# A fitted model's guesses (not first-principles results)

ML-r²SCAN gives Ag1 Ca2 Ge2 (P4/mbm, #127) an ε″ (interband, 0.75 eV) of 18.

ML-r²SCAN gives Rh2 Zr1 (P6_3/mmc, #194) an ε″ (interband, 0.75 eV) of 46.

ML-r²SCAN predicts that Au2 Nb1 Ni1 (P4/mmm, #123) has an ε″ (interband, 0.75 eV) of 55.

ML-r²SCAN predicts that Au1 Ga1 Hf1 Ti1 (P4mm, #99) has an ε″ (interband, 0.75 eV) of 45.

ML-r²SCAN predicts that Hf1 In2 Pd4 Zr1 (P-6m2, #187) has an ε″ (interband, 0.75 eV) of 27.

ML-r²SCAN predicts that SHf2Ni9 (R-3m) has an ε″ (interband, 0.75 eV) of 60.

ML-r²SCAN predicts that Cu2 Pd2 Pt6 Zr1 (C2/m, #12) has an ε″ (interband, 0.75 eV) of 78.

ML-r²SCAN gives Au6 Ca1 In6 (Immm, #71) an ε″ (interband, 0.75 eV) of 87.

ML-r²SCAN predicts that TiS (P-6m2) has an ε″ (interband, 0.75 eV) of 27.

ML-r²SCAN gives Co2 Cu1 Ge5 Nb2 (I-4, #82) an ε″ (interband, 0.75 eV) of 38.

ML-r²SCAN gives BaZn9In2 (R-3m) an ε″ (interband, 0.75 eV) of 103.

ML-r²SCAN predicts that Al1 Bi1 O6 Sb1 (P-31c, #163) has an ε″ (interband, 0.75 eV) of 0.8.

ML-r²SCAN gives Al3 Au9 Rh8 Sc8 (P-6m2, #187) an ε″ (interband, 0.75 eV) of 51.

ML-r²SCAN gives Ta2 V3 Zr3 (P4/m, #83) an ε″ (interband, 0.75 eV) of 62.

ML-r²SCAN predicts that Au1 Se1 Sn4 Te2 (P2/m, #10) has an ε″ (interband, 0.75 eV) of 45.

ML-r²SCAN predicts that Rh1 Sc2 Sr1 (Imm2, #44) has an ε″ (interband, 0.75 eV) of 39.

ML-r²SCAN predicts that Ca2 Mg4 N3 Ni2 Pt1 (Cmcm, #63) has an ε″ (interband, 0.75 eV) of 14.

ML-r²SCAN predicts that Ni1 Sn5 Sr1 (P4/mmm, #123) has an ε″ (interband, 0.75 eV) of 77.

ML-r²SCAN gives YSnGe (P-4m2) an ε″ (interband, 0.75 eV) of 34.

ML-r²SCAN predicts that Mo3 Ni3 Ta2 (Immm, #71) has an ε″ (interband, 0.75 eV) of 67.

ML-r²SCAN predicts that Au1 Ir2 La4 (Pnma, #62) has an ε″ (interband, 0.75 eV) of 48.

ML-r²SCAN gives Bi2 In1 Zn3 (Cm, #8) an ε″ (interband, 0.75 eV) of 50.

ML-r²SCAN predicts that Gd2 Ni9 Zr1 (R-3m, #166) has an ε″ (interband, 0.75 eV) of 64.

ML-r²SCAN gives Mg1 Rh2 Sn3 Sr2 (Cm, #8) an ε″ (interband, 0.75 eV) of 36.